Estimates for ideal, clean interfaces

Compound	Functional	Remark	W_sep [J m-2]
P63/mmc PdTe(10-10) on Cmc21 Sr2Nb2O7(010)	ML-estimated r2SCAN+rVV10	this method failed a lab check: work of separation	0.28